% NaAgH2N2O7: ML-estimated Young's modulus = 21.3 GPa